tetragonal MgPd8 (I4/mmm); ML-r2SCAN; heat of formation: -0.23 eV atom⁻¹
orthorhombic Bi2C6Sr7Te (C222_1); ML-r2SCAN+rVV10; m_e*: 0.74 m_e
interface between Pd (111) and Ti-ended aluminium diboride-type TiB2 (0001); ML-r2SCAN+rVV10 (remark: this method failed a lab check); ideal work of separation (W_sep): 5.72 J m⁻²
KTaO3/LaScO3 on YInO3(001); an ML model of a dielectric-dependent hybrid + spin-orbit coupling (remark: this method failed a lab check); hole barrier from KTaO3 into LaScO3: -0.03 eV
monoclinic BaO8P2Zn2 (P2_1/c), nitrogen-for-oxygen substitution, growth conditions giving the lowest defect formation energy; ML-r2SCAN with HSE06 band edges (remark: further charges may be stable); midgap formation energy: 2.32 eV
Hf5Si3 deposited on AlN (0001); ML-r2SCAN; interfacial energy per unit area (γ_int): 2.11 J m⁻²
Sc3CoC4 deposited on Ga2AsSb (110); ML-r2SCAN; interfacial energy per unit area (γ_int): 0.07 J m⁻²
W0.48B0.39Mo0.13 amorphous alloy; ML-r2SCAN (remark: a learned potential made the glass); formation energy per atom: 0.03 eV atom⁻¹
orthorhombic O7P2Pb (P2_12_12_1); ML-HSE06; predicted energy gap: 3.40 eV
cubic Cu2GaHf (Fm-3m); ML-PBEsol + spin-orbit coupling; intrinsic resistivity at 300 K: 15.1 μΩ cm
orthorhombic Te3ThTl2 (Fddd); ML-r2SCAN (remark: without LO-TO splitting); highest optical phonon frequency at Γ: 139 cm⁻¹
cubic OSeSi (P2_13), temperature: 300; ML-r2SCAN; isotope-pure κ_ph at T = 300 K, averaged over directions (BTE, r2SCAN): 1.86 W/(m·K)
a-Sn0.37In0.32Si0.31O1.84; ML-r2SCAN+rVV10 (remark: a learned potential made the glass); mass per unit volume: 5.35 g/cm³
crystalline PbTi on amorphous Al2O3; ML-r2SCAN (remark: a learned potential made the glass); work of separation W_sep without relaxation: 1.05 J m⁻²
cubic HgLu (Pm-3m); ML-r2SCAN; intrinsic resistivity at 300 K: 20.6 μΩ cm
orthorhombic Nb13O33Tl (Pccm), oxygen diffusing interstitially, ion charge: 2, path: the easiest; ML-HSE06 on a learned potential's paths; diffusion barrier: 1.41 eV